the hexagonal Sm (0001)/cubic Cu3TaS4 (110) interface was studied in ML-r²SCAN+rVV10 with HSE06 band edges (remark: this method failed a lab check; 4f levels left out), where its ΦBn equals 0.8 eV.